These calculated values have been blurred a little, so none is exact

Hf0.5Zr0.5O2 in hafnia's polar orthorhombic form, with Hf and Zr in alternate (001) planes, fluorine atom occupying an oxygen site paired with lanthanum replacing a zirconium atom
functional: approximate HSE06
transition level for +1/0 relative to the VBM: 0.26 eV

α-GaN, Si_Ga substitution next to interstitial H
functional: approximate HSE06
+2/0 charge-state transition energy above the VBM: 2.23 eV

monoclinic HfO2, first-neighbour pair formed by Ta substituting for Hf and the S_O substitutional defect
functional: approximate HSE06
remark: a level of S_O–Ta_Hf may be missing
thermodynamic charge transition level (+1/0) from the valence band: 4.38 eV

β-Si3N4, nearest-neighbor pair of a Mg atom occupying a Si site and C in place of one Si atom
functional: approximate HSE06
remark: some electrons of C_Si–Mg_Si(-4) may be the host's own; C_Si–Mg_Si(-4) may not be converged
ε(-2/-4) referenced to the valence band edge: 4.6 eV

zinc-blende GaP [F-43m], complex of sulfur substituting for phosphorus and a vacancy on the phosphorus site
functional: approximate HSE06
remark: S_P–v_P(-1) can rearrange into a lower defect; the host may rearrange around S_P–v_P(-1); S_P–v_P(-2) can rearrange into a lower defect; S_P–v_P can rearrange into a lower defect
transition level above valence band (-1/-2): 1.87 eV

silicon, Ge substituting for Si paired with substitutional Se on the Si sublattice
functional: approximate HSE06
+1/0 level, VBM-referenced: 0.4 eV

wurtzite ZnO, Li in place of one Zn atom
functional: approximate HSE06
remark: a level of Li_Zn(0) may be missing; Li_Zn probably holds its hole too weakly here
transition level above valence band (0/-1): -0.21 eV

α-Al2O3, Ca on Al's site next to Ca on Al's site
functional: approximate HSE06
remark: the host may rearrange around Ca_Al–Ca_Al(+1)
thermodynamic charge transition level (+1/0) from the valence band: 0.62 eV

bixbyite In2O3, substitutional N on the O site next to one Hf atom in place of a host In atom
functional: approximate HSE06
+2/+1 level, VBM-referenced: 1.32 eV

CaF2 [Fm-3m], La on Ca's site next to a vacancy of F
functional: approximate HSE06
remark: La_Ca–v_F(+2) is lower with its parts further apart
(+2/+1) level measured from the valence band maximum: 6.81 eV

tungstenite (WS2) [P63/mmc], complex of Re replacing a W atom and a missing S atom
functional: approximate HSE06
transition level above valence band (0/-1): 0.87 eV

α-quartz SiO2, Ge_Si-Mg_Si complex
functional: approximate HSE06
remark: the host may rearrange around Ge_Si–Mg_Si(+1)
+1/0 ionization level above the VBM: 1.49 eV

wurtzite AlN, O on the N sublattice with the V_N defect as its nearest neighbour
functional: approximate HSE06
remark: O_N–v_N(+4) may not be converged
transition level above valence band (+4/+2): 0.82 eV

SiGe, ordered as zinc blende (the real alloy is random), P occupying one Si site in the first coordination shell of C occupying one Si site
functional: approximate HSE06
remark: C_Si–P_Si(+1) can rearrange into a lower defect; C_Si–P_Si(0) can rearrange into a lower defect; at or just beyond a band edge in HSE06
+1/0 level relative to the VBM: 1.15 eV

cassiterite (SnO2), aluminum replacing a tin atom beside aluminum on the tin site
functional: approximate HSE06
+1/0 level relative to the VBM: -0.15 eV

cubic Y2O3 [Ia-3], Hf_Y substitution next to a N atom occupying an O site
functional: approximate HSE06
remark: at or just beyond a band edge in HSE06
-1/-2 level, VBM-referenced: 5.84 eV

monoclinic Ga2O3, substitutional N on the O site in the first coordination shell of S occupying one O site
functional: approximate HSE06
thermodynamic +1/-1 level above the valence band: 2.97 eV

zircon (ZrSiO4), first-neighbour pair formed by a vacancy left by a missing Zr atom and interstitial H
functional: approximate HSE06
thermodynamic -1/-3 level above the valence band: 1.72 eV

2H-WSe2 [P63/mmc], vacancy on the Se site paired with a Se vacancy
functional: approximate HSE06
ε(0/-1) above the valence band maximum: 0.73 eV

C [Fd-3m], extra, interstitial C atom beside a C_i interstitial
functional: approximate HSE06
transition level for 0/-1 relative to the VBM: 5.09 eV

monoclinic ZrO2, Ge atom occupying a Zr site
functional: approximate HSE06
ε(+1/0) − E_V: 1.12 eV

hafnon (HfSiO4), P_Si-Y_Hf pair
functional: approximate HSE06
ε(+1/0) − E_V: -0.48 eV

2H-MoS2 [P63/mmc], vacancy left by a missing Mo atom immediately neighbouring the Nb_Mo substitutional defect
functional: approximate HSE06
remark: Nb_Mo–v_Mo(-3) may not be converged
-2/-3 level relative to the VBM: 0.59 eV

C-type Sc2O3, Si in place of one Sc atom beside N substituting for O
functional: approximate HSE06
+5/+4 level, VBM-referenced: 0.77 eV

rhombohedral perovskite LaAlO3, Al vacancy next to substitutional Mg on the Al site
functional: approximate HSE06
transition level above valence band (-2/-4): 1.22 eV

4H-SiC [P63mc], vanadium (V, which isn't a vacancy) on Si's site next to interstitial C
functional: approximate HSE06
transition level above valence band (0/-1): 1.58 eV

crystalline InGaZnO4, with Ga and Zn ordered in rows, nearest-neighbour configuration of the N-on-O substitution and a single Al atom replacing Ga
functional: approximate HSE06
location of ε(0/-1) above the valence band edge: 2.58 eV

hexagonal BN, Al_B-V_B complex
functional: approximate HSE06
remark: Al_B–v_B(0) has rearranged away from the named sites
location of ε(0/-1) above the valence band edge: 2.81 eV

rock-salt MgO, B_Mg substitution next to a titanium atom occupying a magnesium site
functional: approximate HSE06
remark: B_Mg–Ti_Mg can rearrange into a lower defect
0/-1 ionization level above the VBM: 5.81 eV

quartz-type GeO2, Si substituting for Ge in the first coordination shell of N substituting for O
functional: approximate HSE06
remark: the host may rearrange around N_O–Si_Ge(+2)
E(+2/+1) − E_VBM: 1.69 eV

wurtzite BeO [P63mc], vacant O site paired with the O vacancy at nearest-neighbour distance
functional: approximate HSE06
remark: v_O–v_O(+4) may not be converged
ε(+4/+2) referenced to the valence band edge: 3.19 eV

hexagonal La2O3 [P-3m1], O vacancy
functional: approximate HSE06
thermodynamic charge transition level (+1/0) from the valence band: 3.85 eV